Estimates, from a fitted model

compound | ML-estimated band gap [eV]
P1 Rh1 Sb1 = 0.84
K2S0.85Se0.15O4 = 6.51
Br4 Na1 O7 V3 = 1.58
Ca2 Cs1 O10 Sb3 = 3.84
monoclinic K0.02Na0.98InTe2 (C2/c) = 1.63
Bi1 Cl1 O2 Zn1 = 3.17
Rb2ZrI4Br2 = 2.24
Mg2Ge0.48Si0.52 = 0.75